Sr10CuRu4O20 (I4/m, No. 87) was studied in ML-r²SCAN, where its formation energy equals -2.35 eV per atom.

Within ML-r²SCAN, Sc3WN5 (C2/m, No. 12) is found to have a predicted band gap of 1.04 eV.

Within ML-r²SCAN, amorphous FeScB (atomic ratio Fe:Sc:B = 69:21:10) (remark: a learned potential made the glass) is found to have a formation energy of 0.02 eV/atom.

amorphous Al54La37As9 oxide was studied in ML-r²SCAN (remark: a learned potential made the glass), where its formation energy equals -3.27 eV/atom.

Within ML-r2SCAN+rVV10 with HSE06 band edges, the ZnO (10−10)/Ta (110) interface is found to have an electron barrier of -0.27 eV.

Within ML-r2SCAN with HSE06's shift, amorphous Hf42B35Cu23 oxide (remark: a learned potential made the glass; this method failed a lab check) is found to have a predicted Tauc gap of 4.48 eV.

K4ZnSbP (R3m, No. 160) was studied in ML-r²SCAN, where its bulk modulus equals 14.8 GPa.

Pt2AuZn5 (I4/mmm) was studied in ML-r²SCAN, where its bulk modulus equals 156 GPa.

Within ML-r2SCAN+rVV10, Sr3InO (Pm-3m, No. 221) is found to have a plasma frequency of 2.87 eV.

Within ML-r2SCAN+rVV10, Pb(SeCN)2 (C2/c) (remark: without LO-TO splitting) is found to have a highest zone-center phonon frequency of 2132 cm⁻¹.

Within ML-r²SCAN, La2Sb2O7Cl2(10-1) surface (P1, No. 1) is found to have a surface energy of 0.72 J/m².

Ga5As2PS3(100) surface (Pmm2, No. 25) (from the bulk band edges) was studied in ML-r²SCAN, where its ionization potential equals 5.68 eV.

Within ML-HSE, CuFeO(VO4) (Pnma, No. 62) is found to have an electronic permittivity of 4.74.

Within ML-r2SCAN with HSE06's shift, amorphous Zr18Si8.3Hf7O66.7 (remark: a learned potential made the glass; this method failed a lab check) is found to have a predicted Tauc gap of 5.35 eV.

In0.5625Al0.4375As/In0.125Ga0.875As0.4375Sb0.5625 on In0.8125Ga0.1875P(001) was studied in ML-HSE06 + spin-orbit coupling (remark: this method failed a lab check), where its electron barrier from the first layer into the second equals 0.07 eV.

SrGa7Cu7Pd (P4/mmm) was studied in ML-r2SCAN+rVV10, where its predicted band gap equals 0.00 eV.

the junction between AlGaSb (87.5% Al) and InAlSb (18.75% In) on a (001) GaSb substrate was studied in ML-HSE06 + spin-orbit coupling (remark: this method failed a lab check), where its hole barrier from the first layer into the second equals -0.09 eV.

Within ML-r2SCAN+U and HSE06, Cu2PdF5 (P-1, No. 2) is found to have an electronic permittivity of 5.29.

Within ML-r²SCAN, K2C(BO3)2 (R-3m, No. 166) is found to have a mean electron effective mass of 0.72 electron masses.

Within ML-r2SCAN and HSE06, CuLa2ReO6 (P21/c) is found to have a static dielectric constant of 24.0.

Within ML-r²SCAN, Er2Ge2Sb (P4/mbm, No. 127) is found to have a formation energy of -0.76 eV per atom.

Within ML-HSE, K4Zn2As3H11 (I41/amd, No. 141) is found to have a predicted band gap of 3.17 eV.

the junction between NaNbO3 and NaTaO3 on a (001) KNbO3 substrate was studied in an ML model of a dielectric-dependent hybrid + spin-orbit coupling (remark: this method failed a lab check), where its hole barrier from the first layer into the second equals 0.23 eV.

NaLaFeCo6WO18 (Cc) was studied in ML-r2SCAN+U, where its formation energy equals -1.52 eV per atom.

Bi3Ga5O12 (Ia-3d, No. 230) was studied in ML-HSE06+D3, where its electronic permittivity equals 4.81.

Na3GaSiO5 (Pna21, No. 33) was studied in ML-r²SCAN, where its static dielectric constant equals 5.84.

Ta4CoCuTe4S2 (P4mm, No. 99) was studied in ML-r²SCAN, where its formation energy equals -0.54 eV per atom.

Within ML-r²SCAN, Pd4Au5In (P63/mmc, No. 194) is found to have a shear modulus of 34.8 GPa.

Within an ML model of a dielectric-dependent hybrid + spin-orbit coupling, the junction between β-Al1.5In0.25Ga0.25O3 and β-In2O3 on a (−201) β-Ga2O3 substrate (remark: this method failed a lab check) is found to have a hole barrier from the first layer into the second of -0.86 eV.

Within ML-r²SCAN, a neutral Si vacancy in Y2Zn3Si (Pmm2) (Si-rich) is found to have a formation energy of 2.74 eV.

a film of LiTa3O8 (110) on BaB2O4 (11-20) was studied in ML-r2SCAN+rVV10 with HSE06 band edges, where its valence offset (film less substrate) equals -0.48 eV.

the junction between CdSTe (75% Te) and Hg0.375Cd0.625S0.3125Te0.6875 on a (001) CdTe substrate was studied in ML-HSE06 + spin-orbit coupling (remark: this method failed a lab check), where its electron barrier from the first layer into the second equals -0.45 eV.